# Surrogate-model predictions for possibly hypothetical materials

We ran ML-r2SCAN+rVV10 on P6/mmm SrPd5(10-10) on Fd-3m CoCr2O4(100) and found that its interfacial dipole energy is -0.89 eV.
We ran ML-r2SCAN+rVV10 on AlAs(111)A [F4̄3m] covered by Ti₃AlC₂(0001) [P6₃/mmc] and found that its interfacial dipole energy is 0.56 eV.